These calculated values have been blurred a little, so none is exact

{"formula": "periclase (MgO)", "case": "lithium dopant on a magnesium site complexed with a gallium dopant on a magnesium site (Li_Mg–Ga_Mg)", "xc": "approximate HSE06", "binding energy E_b (> 0 is attractive) for (Ga_Mg–Li_Mg)• from Ga_Mg• + Li_Mg× [eV]": 0.61}
{"formula": "wurtzite GaN", "sg": "P63mc", "case": "In on Ga's site next to interstitial N", "xc": "approximate HSE06", "binding energy E_b (> 0 is attractive) for (In_Ga–N_i)× from In_Ga× + N_i× [eV]": -0.5}